# Learned estimates of DFT results for real and hypothetical materials

ML-r²SCAN run on amorphous SiO2/HfO2 with an oxide layer of 50% Al and 50% Tm, at 3.6×10¹⁴ cations/cm² (remark: a learned potential made the glass; this method failed a lab check; the HfO2 is largely crystalline) finished: threshold voltage shift ΔVth = -0.09 V
ML-r²SCAN run on Ir6Sr7O19 (space group C2/m) finished: estimated energy band gap = 0.0 eV
ML-r²SCAN+U+rVV10 run on CaSrBa6O8 (space group P21212) finished: formation energy per atom = -2.9 eV/atom
ML-HSE run on RbLi3Y2S5 (space group Cmcm) finished: estimated energy band gap = 3.5 eV